Learned estimates of DFT results for materials that may not exist

crystal & space group & method & states at Fermi level [per eV per atom] \\
\hline
Zr4Sc3Zn2Co2Sn & Pm & ML-r2SCAN & 0.61 \\